Ba0.5Pb0.5SnO3/LaAl0.25Lu0.75O3 interface grown on PbSnO3(001) by an ML model of a dielectric-dependent hybrid + spin-orbit coupling (remark: this method failed a lab check) → hole barrier from the first layer into the second -0.45 eV
PbHf0.75Ge0.25O3/KTaO3 interface grown on LaAl0.5Ga0.5O3(001) by an ML model of a dielectric-dependent hybrid + spin-orbit coupling (remark: this method failed a lab check) → hole barrier from the first layer into the second 1.23 eV
Y0.5Bi0.5LuO3/BaHf0.75Sn0.25O3 interface grown on SrZr0.25Hf0.75O3(001) by an ML model of a dielectric-dependent hybrid + spin-orbit coupling (remark: this method failed a lab check) → hole barrier from the first layer into the second 1.45 eV
Sr0.5Pb0.5Zr0.75Sn0.25O3/La0.5Bi0.5In0.5Y0.5O3 interface grown on LaInO3(001) by an ML model of a dielectric-dependent hybrid + spin-orbit coupling (remark: this method failed a lab check) → hole barrier from the first layer into the second -0.03 eV
AgTaO3/K0.5Ag0.5NbO3 interface grown on PrScO3(001) by an ML model of a dielectric-dependent hybrid + spin-orbit coupling (remark: this method failed a lab check) → hole barrier from the first layer into the second 0.16 eV
SrHfO3/PbHfO3 interface grown on CaSnO3(001) by an ML model of a dielectric-dependent hybrid + spin-orbit coupling (remark: this method failed a lab check) → hole barrier from the first layer into the second -1.22 eV
β-(Al0.625Ga0.375)2O3/β-(In0.25Ga0.75)2O3 interface grown on β-Al1.25Ga0.75O3(010) by an ML model of a dielectric-dependent hybrid + spin-orbit coupling (remark: this method failed a lab check) → hole barrier from the first layer into the second -0.21 eV
β-(In0.125Ga0.875)2O3/β-(Lu0.25Ga0.75)2O3 interface grown on β-Al0.5Ga1.5Te3(010) by an ML model of a dielectric-dependent hybrid + spin-orbit coupling (remark: this method failed a lab check) → hole barrier from the first layer into the second -0.11 eV
Ba0.5Sr0.5HfO3/PbZr0.75Sn0.25O3 interface grown on SrTiO3(001) by an ML model of a dielectric-dependent hybrid + spin-orbit coupling (remark: this method failed a lab check) → hole barrier from the first layer into the second -1.10 eV
YAlO3/AgNbO3 interface grown on NaTaO3(001) by an ML model of a dielectric-dependent hybrid + spin-orbit coupling (remark: this method failed a lab check) → hole barrier from the first layer into the second -1.22 eV
β-Ga2O3/β-Al0.5In0.5GaO3 interface grown on β-Al2O3(010) by an ML model of a dielectric-dependent hybrid + spin-orbit coupling (remark: this method failed a lab check) → hole barrier from the first layer into the second -0.30 eV
KNbO3/CaHf0.5Ti0.5O3 interface grown on KNbO3(001) by an ML model of a dielectric-dependent hybrid + spin-orbit coupling (remark: this method failed a lab check) → hole barrier from the first layer into the second 0.28 eV